# Machine-learning estimates for possibly hypothetical materials

Compound; Space group; System; Functional; Phonon thermal conductivity [W m⁻¹ K⁻¹]
tetragonal BaCd₂P₂; I4/mmm; calculated at 300 K; ML-DFT (r2SCAN); 2.38
tetragonal BaPr₂MnTe₅; I4/mcm; calculated at 300 K; ML-DFT (r2SCAN); 0.67
tetragonal Na₈Ta₆O₁₉; I4/m; calculated at 300 K; ML-DFT (r2SCAN); 1.79
monoclinic SrZn₄SnF₁₂; C2/c; calculated at 300 K; ML-r2SCAN+U; 1.21
monoclinic AgPtSeO₆; C2/c; calculated at 300 K; ML-DFT (r2SCAN); 10.2
orthorhombic YbHoMnMoO₆; Pnma; calculated at 300 K; ML-r2SCAN+U; 2.97
triclinic C₁₆H₁₄MnN₃O₄; P1̄; calculated at 300 K; ML-DFT (r2SCAN); 1.69
rhombohedral Ac₉CrB₃W₂O₂₇; R3m; calculated at 300 K; ML-DFT (r2SCAN); 1.30
monoclinic Sr₇Ca₈WS₁₈; Cm; calculated at 300 K; ML-r2SCAN+rVV10; 2.94
orthorhombic Li₂SO₄; Fddd; calculated at 300 K; ML-DFT (r2SCAN); 3.7
cubic Tm₂GeTe₂Se₂; I4̄3m; calculated at 300 K; ML-r2SCAN+rVV10; 1.12
K2P; R-3m; at 300 K; ML-r2SCAN+rVV10; 1.52